Machine-learning estimates, not calculations

estimated HSE06 gives a Li_i interstitial beside a Se_Si substitution in Si-I (remark: shallow levels aren't counted) a transition level below conduction band (+2/+1) of 0.96 eV.